Estimated by a model fitted to DFT

## monoclinic HfO2, Ca on the Hf sublattice as a nearest neighbour of one N atom in an interstitial position
ML-estimated HSE06 results
remark: shallow levels aren't counted
(+3/+1) level measured from the valence band maximum: 0.55 eV